Output of a DFT surrogate for possibly hypothetical materials (not simulated directly):

ML-r2SCAN+rVV10 with HSE06 band edges run on TlAgTe(001)/Ta2O5(100) heterojunction finished: VBO (film relative to the substrate) = 3.9 eV
ML-r2SCAN+rVV10 with HSE06 band edges run on P-3m1 Mg3Sb2(10-11) on Fm-3m CaSe(100) finished: VBO (film relative to the substrate) = 1.8 eV
ML-r2SCAN+rVV10 with HSE06 band edges run on PbClF(001)/KLaTe2(10-14) heterojunction finished: VBO (film relative to the substrate) = -2.7 eV
ML-r2SCAN+rVV10 with HSE06 band edges run on RbCl(110)/Mg2Si(110) heterojunction finished: VBO (film relative to the substrate) = -5.3 eV
ML-r2SCAN+rVV10 with HSE06 band edges run on CdP2(010)/SiO2(001) (P4_12_12) heterojunction finished: VBO (film relative to the substrate) = 3.6 eV
ML-r2SCAN+rVV10 with HSE06 band edges run on LaSF(001)/CaSc2O4(100) heterojunction finished: VBO (film relative to the substrate) = 0.0 eV
ML-r2SCAN+rVV10 with HSE06 band edges run on BaSnO3(100)/CaGa2As2(10-14) heterojunction finished: VBO (film relative to the substrate) = -3.7 eV
ML-r2SCAN+rVV10 with HSE06 band edges run on ZrOS(110)/Cu3NbSe4(100) heterojunction finished: VBO (film relative to the substrate) = -1.2 eV
ML-r2SCAN+rVV10 with HSE06 band edges run on YScO3(100)/TiO2(100) (P4_2/mnm) heterojunction, fit 3 finished: VBO (film relative to the substrate) = -0.5 eV
ML-r2SCAN+rVV10 with HSE06 band edges run on AgBr(100)/tetragonal BaTiO3(100) heterojunction finished: VBO (film relative to the substrate) = 1.9 eV
ML-r2SCAN+rVV10 with HSE06 band edges run on Pb2O3(100)/GaP(110) heterojunction finished: VBO (film relative to the substrate) = -0.8 eV
ML-r2SCAN+rVV10 with HSE06 band edges run on PtS(101)/SnO2(100) heterojunction, fit 2 finished: VBO (film relative to the substrate) = 2.5 eV
ML-r2SCAN+rVV10 with HSE06 band edges run on La2SiO5(100)/Mg2PN3(100) heterojunction finished: VBO (film relative to the substrate) = -2.3 eV
ML-r2SCAN+rVV10 with HSE06 band edges run on PdF4(110)/Si(111) heterojunction finished: VBO (film relative to the substrate) = -1.5 eV
ML-r2SCAN+rVV10 with HSE06 band edges run on SrNiF6(11-20)/monoclinic HfO2(11-1) heterojunction finished: VBO (film relative to the substrate) = -2.5 eV
ML-r2SCAN+rVV10 with HSE06 band edges run on Fm-3m LiI(100) on Fm-3m Mg2Si(110) finished: VBO (film relative to the substrate) = -2.9 eV